Approximate values: calculated results with some random noise added.

System: the AlxGa1−xAs (x = 0.0625)/AlAs1−xPx (x = 0.0625) interface, strained to Al0.4375Ga0.5625As (110); functional: approximate HSE06+SOC; barrier height for holes going from Al0.0625Ga0.9375As to AlAs0.9375P0.0625: about 0.41 eV.
Entry for Br hopping between interstitial positions in rutile SnO2 (charge state -1) (remark: In r2SCAN a form with the displaced host atom further from the guest, or the host further rearranged, lies up to 0.5 eV below the lowest compact form): approximate r²SCAN migration barrier along [0 0 1] = 0.14 eV.
Going by approximate PBE0, the (0/-1) thermodynamic transition level above the valence band edge for F on O's site next to F on O's site in monoclinic ZrO2 (P21/c) (remark: at or just beyond a band edge in HSE06) should be about 5.23 eV.
In the case of Be on Si's site next to interstitial H in 4H-SiC (P63mc), the binding energy Eb (> 0 is attractive) for neutral defects from approximate HSE06 is about 4.09 eV.
The energy for Ga-site substitution in the second GaAs atomic layer with respect to the main interfacial site obtained with approximate HSE06 for substitutional Sn on the Ga or In site at the In0.5Ga0.5P/GaAs(001) heterointerface (1.56×10¹⁴ cm⁻²) is about 0.0 eV.
Note that the approximate HSE06 energy to transfer the dopant from the In0.5Al0.5As interior to the interface for the In0.5Al0.5As/In0.5Ga0.5As(001) heterojunction with an interfacial H interstitial (1.44×10¹⁴ cm⁻²) is -0.2 eV.
Checked the approximate HSE06 binding energy Eb (> 0 is attractive) for EF at midgap for Ga on Si's site next to interstitial Cu in alpha-quartz SiO2 (P3221) and got about 1.60 eV.
The approximate r²SCAN value of the solute-vacancy binding energy (positive = attractive) for migration of the Ru_Nb–Va_Nb pair in Nb is 0.29 eV.
The migration barrier for 3D percolation obtained with approximate r²SCAN for migration of the Si_Ir–Va_Ir pair in Ir is about 1.19 eV.
The short answer is that the approximate r²SCAN total energy with the impurity replacing Ge in the first atomic layer of Ge minus that with it at the main interface site for Se substituting for Ge or Si at the interface of Ge grown on Si0.25Ge0.75(001) (1.59×10¹⁴ cm⁻²) (remark: the alloy is an ordered stand-in) is 0.11 eV.
For AgTa0.5Nb0.5O3/LaAl0.75Y0.25O3 on LaAl0.75Y0.25O3(001), the barrier height for holes going from AgTa0.5Nb0.5O3 to LaAl0.75Y0.25O3 expected from approximate dielectric-dependent hybrid+SOC is 0.6 eV.
With approximate r²SCAN+rVV10 with HSE06 band edges, the n-type Schottky barrier for P6422 TaSi2(10-10) on P-1 Te3SeO8(001) (remark: this method failed a lab check: a barrier's change between two metals on one substrate) is 2.08 eV.
The binding energy Eb (> 0 is attractive) for neutral defects obtained with approximate HSE06 for a substitutional Sn impurity at the Ga site adjacent to a substitutional Zn impurity at the Ga site in GaAs is 1.94 eV.
The approximate r²SCAN+rVV10 with HSE06 band edges prediction for the p-type Schottky barrier of ML PdS2 contacted by TiSe2 (remark: this method failed a lab check: a barrier's change between two contacts, against spectra) is about 1.05 eV.
Approximate r²SCAN puts the upper bound to the energy barrier for migration in three dimensions for As hopping between interstitial positions in monoclinic ZrO2 (charge state +5) at 2.8 eV.
Q: What is the approximate HSE06 metastable (-2/-3) thermodynamic transition level below the conduction band edge for a substitutional Sc impurity at the Hf site adjacent to a substitutional Sr impurity at the Hf site in ferroelectric orthorhombic HfO2? A: about 4.33 eV.
The short answer is that the approximate HSE06 migration barrier in the (0 0 1) plane for Pt hopping between interstitial positions in rhombohedral YOF (charge state 0) is 1.47 eV.
The binding energy Eb (> 0 is attractive) for neutral defects that approximate HSE06 assigns to Y on Hf's site next to Zr on Hf's site in monoclinic HfO2 (P21/c) is about -0.35 eV.
